FeBiSnO₅ [#194], at 300 kelvin; ML-r²SCAN+U; isochoric heat capacity: 2.40 MJ/(m³ K)
K2PbTeO6 [R3], at 300 K; ML-DFT (r2SCAN); isochoric heat capacity: 2.08 MJ/(m³ K)
BaFe₂Pb₅Se₃S₅ [#26], at 300 kelvin; ML-r²SCAN+rVV10; isochoric heat capacity: 1.55 MJ/(m³ K)
LiAgGa2S4 [I-4], at 300 K; ML-DFT (r2SCAN); isochoric heat capacity: 1.77 MJ/(m³ K)
Cs₃Na₃Ca₆Ga₂P₈ [#186], at 300 kelvin; ML-r²SCAN+rVV10; isochoric heat capacity: 1.47 MJ/(m³ K)
Pr2Te3O12 [P-3m1], at 300 K; ML-DFT (r2SCAN); isochoric heat capacity: 2.02 MJ/(m³ K)
Ag₂LaF₅ [#62], at 300 kelvin; ML-DFT (r2SCAN); isochoric heat capacity: 2.55 MJ/(m³ K)
Ba₃P₆S₆N₈ [#147], at 300 kelvin; ML-DFT (r2SCAN); isochoric heat capacity: 1.63 MJ/(m³ K)
Al₄Cr₂O₉ [#165], at 300 kelvin; ML-r²SCAN+U; isochoric heat capacity: 3.08 MJ/(m³ K)
CaLuAgTe₃ [#11], at 300 kelvin; ML-DFT (r2SCAN); isochoric heat capacity: 1.38 MJ/(m³ K)
CuMgInTe₃ [#8], at 300 kelvin; ML-r²SCAN+rVV10; isochoric heat capacity: 1.28 MJ/(m³ K)
Ag₂Mn₃Ti₂O₈(OH)₂ [#12], at 300 kelvin; ML-r²SCAN+U; isochoric heat capacity: 2.66 MJ/(m³ K)
In₃OF₅ [#12], at 300 kelvin; ML-r²SCAN+U; isochoric heat capacity: 2.40 MJ/(m³ K)
Nd₆Nb₂TlIn₅Cu₂S₂₀ [#44], at 300 kelvin; ML-DFT (r2SCAN); isochoric heat capacity: 1.62 MJ/(m³ K)
Sr3BiP3 [Cmce], at 300 K; ML-DFT (r2SCAN); isochoric heat capacity: 1.33 MJ/(m³ K)
Lu₆TeO₁₂ [#148], at 300 kelvin; ML-DFT (r2SCAN); isochoric heat capacity: 2.52 MJ/(m³ K)